Properties predicted by machine learning for materials that may not exist.

CuTh2N3 [Cmcm], N vacancy; ML-DD-RSH-CAM (remark: further charges may be stable); transition level ε(−/0) measured from the VBM: 1.74 eV
tetragonal SrTiN₂ [No. 129], N_Sr defect; ML-r²SCAN with HSE06 band edges (remark: further charges may be stable); transition level ε(−/0) measured from the VBM: 0.96 eV
tetragonal Ag₂AsAlS₄ [No. 82], Ag_As defect; ML-r²SCAN with HSE06 band edges (remark: further charges may be stable); transition level ε(−/0) measured from the VBM: 0.63 eV
tetragonal zinc tin diphosphide [No. 122], Mn_Sn defect; ML-r²SCAN with HSE06 band edges (remark: further charges may be stable); transition level ε(−/0) measured from the VBM: 0.44 eV
cubic Ba₂GaVO₆ [No. 225], Co_V defect; ML-HSE06 (remark: further charges may be stable); transition level ε(−/0) measured from the VBM: 0.55 eV
ZnSe [P63mc], Co on Zn's site; ML-HSE06 (remark: further charges may be stable); transition level ε(−/0) measured from the VBM: 2.32 eV
monoclinic Ca₂LaNbO₆ [No. 7], Ta_Nb defect; ML-r²SCAN with HSE06 band edges (remark: further charges may be stable); transition level ε(−/0) measured from the VBM: 4.76 eV
cubic ScNiSb [No. 216], Sn_Sb defect; ML-HSE06 (remark: further charges may be stable); transition level ε(−/0) measured from the VBM: 0.02 eV
triclinic CaZrGeO₅ [No. 2], Cl_O defect; ML-HSE06 (remark: further charges may be stable); transition level ε(−/0) measured from the VBM: 4.25 eV
orthorhombic Zn₅OS₄ [No. 36], N_O defect; ML-HSE06 (remark: further charges may be stable); transition level ε(−/0) measured from the VBM: 0.70 eV
monoclinic InGa₂As₃ [No. 9], Pa_Ga defect; ML-r²SCAN+rVV10 with HSE06 band edges (remark: further charges may be stable); transition level ε(−/0) measured from the VBM: 1.28 eV
orthorhombic Ba₃HfF₁₀ [No. 63], Cs_Ba defect; ML-r²SCAN with HSE06 band edges (remark: further charges may be stable); transition level ε(−/0) measured from the VBM: 2.51 eV
Ba3As14 [P21/c], C on As's site; ML-HSE06 (remark: further charges may be stable); transition level ε(−/0) measured from the VBM: 0.56 eV
Be₄AgAuO₆ [Cmcm], antisite Ag on the Be sublattice; ML-r²SCAN with HSE06 band edges (remark: further charges may be stable); transition level ε(−/0) measured from the VBM: 1.30 eV
orthorhombic BiInS₃ [No. 62], vanadium substituting for In; ML-r²SCAN+rVV10 with HSE06 band edges (remark: further charges may be stable); transition level ε(−/0) measured from the VBM: 1.72 eV
orthorhombic Ba₂TaN₃ [No. 38], V_Ta defect; ML-HSE06 (remark: further charges may be stable); transition level ε(−/0) measured from the VBM: 2.11 eV
trigonal CaSn₂Se₄F₂ [No. 164], V_F defect; ML-r²SCAN with HSE06 band edges (remark: further charges may be stable); transition level ε(−/0) measured from the VBM: 1.47 eV
orthorhombic (pentafluorophenyl)silver(I) [No. 63], Cuᵢ defect; ML-HSE06 (remark: further charges may be stable); transition level ε(−/0) measured from the VBM: 3.37 eV
tetragonal CsTaB₂O₆ [No. 108], V_Cs defect; ML-r²SCAN with HSE06 band edges (remark: further charges may be stable); transition level ε(−/0) measured from the VBM: 1.27 eV
rhombohedral germanium(II) selenide [No. 160], V_Ge defect; ML-HSE06 (remark: further charges may be stable); transition level ε(−/0) measured from the VBM: 0.01 eV
trigonal ordered W₀.₅Mo₀.₅S₂ [No. 164], Fe_W defect; ML-r²SCAN+rVV10 with HSE06 band edges (remark: further charges may be stable); transition level ε(−/0) measured from the VBM: 0.72 eV
chalcopyrite BeGeP₂, vanadium substituting for P; ML-r²SCAN with HSE06 band edges (remark: further charges may be stable); transition level ε(−/0) measured from the VBM: 1.01 eV
boron subarsenide (B₆As), N_As defect; ML-DD-RSH-CAM (remark: further charges may be stable); transition level ε(−/0) measured from the VBM: 2.60 eV
beta-beryllium monoxide, N_O defect; ML-HSE06 (remark: further charges may be stable); transition level ε(−/0) measured from the VBM: 2.84 eV